Estimates for ideal, clean interfaces

| Crystal | Theory | Remark | Interfacial work of separation [J/m²] |
|---|---|---|---|
| Nb5Se4(110)/Ba2NF(10-14) | ML-predicted r2SCAN+rVV10 | this method failed a lab check: work of separation | 1.11 |
| MoB2(10-11)/Hf2Si(101) | ML-predicted r2SCAN+rVV10 | - | 4.06 |
| Li(100)/ThNi2(0001) | ML-predicted r2SCAN+rVV10 | - | 2.41 |
| Fm-3m NaF(100) on Fm-3m Li2O(111) | ML-predicted r2SCAN+rVV10 | - | 0.34 |
| Cmcm ZrSi2(001) on Pm-3m NdCd(110) | ML-predicted r2SCAN+rVV10 | - | 2.21 |
| P21/c MoO2(100) on P6/mmm La10Si8O3(10-10) | ML-predicted r2SCAN+rVV10 | - | 1.89 |
| Pm-3m VIr3(100) on Cmcm HfGe2(021) | ML-predicted r2SCAN+rVV10 | - | 4.05 |
| NbAs(001)/Ba2Nb5O9(001) | ML-predicted r2SCAN+rVV10 | - | 2.5 |
| MoSi2(001)/AuBr(001) | ML-predicted r2SCAN+rVV10 | this method failed a lab check: work of separation | 0.53 |
| CuBr(110)/LiC(101) | ML-predicted r2SCAN+rVV10 | - | 0.29 |
| α-W(100)/BaMoO3(100) | ML-predicted r2SCAN+rVV10 | - | 3.63 |
| PtAl(100)/Rh(100) | ML-predicted r2SCAN+rVV10 | - | 3.84 |
| LaRu2(110)/Y2MoO6(010) | ML-predicted r2SCAN+rVV10 | this method failed a lab check: work of separation | 2.16 |
| TiSi2(010) (Cmcm)/Ni(111) | ML-predicted r2SCAN+rVV10 | - | 4.56 |
| KLaS2(0001)/WS2(0001) | ML-predicted r2SCAN+rVV10 | - | 0.26 |
| BiOCl(001)/LiCl(100) | ML-predicted r2SCAN+rVV10 | - | 0.19 |
| RbSmO2(0001)/AlN(0001)A | ML-predicted r2SCAN+rVV10 | - | 0.65 |
| interface between Ca(111) and Y2Si2O7(110) | ML-predicted r2SCAN+rVV10 | this method failed a lab check: a work of adhesion's change between two substrates | 1.16 |
| Nb3Si2(100)/Cu2HgSiSe4(110) | ML-predicted r2SCAN+rVV10 | this method failed a lab check: work of separation | 2.32 |
| ScRh3(110)/hexagonal Co(10-10) | ML-predicted r2SCAN+rVV10 | - | 4.46 |
| cubic CdSe(110)/Cs2PtCl6(110) | ML-predicted r2SCAN+rVV10 | - | 0.19 |
| P-62m Pd2Si(0001) on P63/mmc GaS(0001) | ML-predicted r2SCAN+rVV10 | this method failed a lab check: work of separation | 0.92 |
| MgB2(0001)/SrPd2(111) | ML-predicted r2SCAN+rVV10 | - | 3.14 |
| Fm-3m InTe(100) on P21/m HfTe3(001) | ML-predicted r2SCAN+rVV10 | - | 0.41 |